Estimates for ideal, clean interfaces

## Re(0001) grown on tetragonal ZrO$_{2}$(101)
estimated r2SCAN+rVV10 results
remark: this method failed a lab check: work of separation
W$_{sep}$: 1.6 J/m2

## Rh(001) on BaO(001) (rock salt structure)
estimated r2SCAN+rVV10 results
remark: this method failed a lab check: a work of adhesion's change between two substrates
W$_{sep}$: 1.3 J/m2

## HfB$_{2}$(10-11) grown on ScNi$_{2}$(111)
estimated r2SCAN+rVV10 results
W$_{sep}$: 4.2 J/m2

## Pa(110) grown on LuPd(111)
estimated r2SCAN+rVV10 results
W$_{sep}$: 3.2 J/m2

## Cmcm ZrSi(010) on I4/mmm Y2BiO2(103)
estimated r2SCAN+rVV10 results
W$_{sep}$: 1.3 J/m2

## CaTi$_{2}$O$_{4}$(010) grown on Ti(10-11)
estimated r2SCAN+rVV10 results
W$_{sep}$: 4.1 J/m2

## Bi$_{3}$Se$_{4}$(0001) grown on hexagonal ZnS(10-10)
estimated r2SCAN+rVV10 results
remark: this method failed a lab check: work of separation
W$_{sep}$: 0.2 J/m2

## Cu$_{3}$VS$_{4}$(110) grown on Na$_{2}$PtO$_{2}$(001)
estimated r2SCAN+rVV10 results
W$_{sep}$: 1 J/m2

## MgPd(110) grown on Ru$_{2}$B$_{3}$(10-10)
estimated r2SCAN+rVV10 results
W$_{sep}$: 3.2 J/m2

## Ag(111) grown on Zn$_{3}$Mo$_{2}$O$_{9}$(001)
estimated r2SCAN+rVV10 results
remark: this method failed a lab check: work of separation
W$_{sep}$: 0.7 J/m2

## Pm-3m ErMg(110) on R-3m B6P(10-11)
estimated r2SCAN+rVV10 results
remark: this method failed a lab check: work of separation
W$_{sep}$: 3.8 J/m2

## Sm(0001) grown on Ca(111)
estimated r2SCAN+rVV10 results
W$_{sep}$: 1.3 J/m2

## Mg(10-10) grown on Pt(100)
estimated r2SCAN+rVV10 results
W$_{sep}$: 4.6 J/m2

## P2/c InNbO4(010) on P-3m1 Hf2N2S(01-11)
estimated r2SCAN+rVV10 results
W$_{sep}$: 1.3 J/m2

## Fdd2 Au2O3(110) on Fm-3m CaS(100)
estimated r2SCAN+rVV10 results
W$_{sep}$: 2.5 J/m2

## TiSi$_{2}$(010) [Fddd] grown on CuAl$_{2}$(110)
estimated r2SCAN+rVV10 results
W$_{sep}$: 2.7 J/m2